{"formula": "Cu24Fe2O15", "sg": "C2", "xc": "ML-HSE06 hybrid DFT", "electronic polarizability [Å³ per formula unit]": 67.0}